Importantly, the ML-estimated volume per atom of NpAs2Cu2 is 18.15 Å³ per atom.